# Neural-network predictions for real and hypothetical materials (not calculations)

Formula & Space group & Case & Method & Remark & Result \\
\hline
In₄Ni₃Sr₂Zn & P4̄m2, tetragonal & - & ML-DFT-r2SCAN & - & reflectivity (633 nm) 62.7 % \\
CrIn3Si3Se3S5 & R3 & - & ML-DFT-r2SCAN & - & cohesive energy 3.74 eV/atom \\
Pt₂Ru(110) & I4/mmm, tetragonal & - & ML-DFT-r2SCAN & - & half the trace of the surface stress tensor (tensile positive) 3.49 N/m \\
Ag2ZrSe3 & C2/m & (20-1) surface, from the bulk band edges & ML-r²SCAN+rVV10 & - & electron affinity χ 4.49 eV \\
FH₅O₄Si₄Zn₄ & P2₁/m, monoclinic & - & ML-r²SCAN+rVV10 & - & incompressibility K 24 GPa \\
ordered Mg₀.₅Zn₀.₅Se & P3m1, trigonal & Al-on-Mg substitution & ML-DFT-HSE06 & further charges may be stable & charge-state transition level (+/0) under the CBM 0.02 eV \\
Co6HfIn & P4/mmm & - & ML-DFT-r2SCAN & - & ε2 at 1.5 eV excluding the intraband (Drude) term 33.4 \\
InO₃Sc & R3̄, rhombohedral & H interstitial, in the growth that favours it most & ML-r²SCAN with HSE06 band edges & further charges may be stable & energy of formation for net charge +1 with the electron chemical potential at the VBM -1.90 eV \\